At the ML-r²SCAN level, (Y,Be)O$_x$-inserted amorphous SiO$_2$/HfO$_2$ (inserted cations: 75% Y, 25% Be) (remark: a learned potential made the glass; this method failed a lab check; the HfO2 is largely crystalline) shows a threshold voltage shift of -0.304 V.

According to ML-r2SCAN+rVV10, amorphous Ti60H27N4C9 at 2.010 g/cm³ (remark: a learned potential made the glass) has a formation energy per atom (E$_{form}$) of -0.41 eV per atom.

At the ML-r²SCAN level, the (0001) surface of Gd6Hf2Bi4Ir3O25 in R3m (from the bulk band edges) shows an ionisation energy of 4.06 eV.

At the ML-r2SCAN+U level, Sb$_5$O$_9$ in P$\bar{1}$ shows a bulk modulus B of 58 GPa.

According to ML-r²SCAN, amorphous Si23.3Mg8.8Ta4.2Al1.9O47.5N14.2 (remark: a learned potential made the glass) has a predicted bandgap with tail states of 3.11 eV.

At the ML-r2SCAN+rVV10 level, amorphous SiO$_2$-TiO$_2$-Li$_2$O (molar ratio 76:19.8:4.2) (remark: a learned potential made the glass) shows an elastic modulus (E) of 64 GPa.

According to an ML model of the study of a defect (r2SCAN, against HSE06's band edges), a native O interstitial in Er$_2$Ba$_3$O$_6$ in I4/mmm (remark: further charges may be stable) has a ΔH$_f$ of the defect at E$_F$ = E$_{VBM}$ + E$_g$/2 in its most favorable growth limit of -0.41 eV.

According to ML-HSE06, Ti incorporated on the Mg sublattice in MgO (remark: further charges may be stable) has a donor level (+1/0) above E$_v$ of 4.84 eV.

According to ML-r2SCAN+rVV10, Im-3m Mo(111) on P42/nmc ZrO2(101) (remark: this method failed a lab check) has a work of separation W$_{sep}$ of 1.87 J m⁻².

At the ML-r²SCAN level, a neutral S vacancy defect in Y$_6$SiS$_5$ in C2/m (S-rich chemical potentials) shows a defect formation energy of 4.79 eV.

At the ML-r²SCAN level, LaBaF$_5$ in P2$_1$/m shows a m$_h$* of 6.5 m₀.

According to ML-r2SCAN with HSE06 band edges, Ni on O-terminated diamond(001) (remark: this method failed a lab check) has an n-type SBH of 3.48 eV.

According to ML-r²SCAN, Cu$_2$AlTaLa$_8$ in I4/mcm has a bulk modulus B of 39.1 GPa.

According to ML-r²SCAN, Ga$_8$Co$_2$Mn in Cmmm has an intrinsic resistivity at 300 K of 41.4 μΩ·cm.

At the ML-HSE06 level, amorphous SiO$_2$-SrO-La$_2$O$_3$ (molar ratio 64.6:32.8:2.6) (remark: a learned potential made the glass) shows a predicted bandgap with tail states of 5.49 eV.

At the ML-r²SCAN level, amorphous In91Co9 oxynitride with 50% N (remark: a learned potential made the glass) shows a static relative permittivity of 19.6.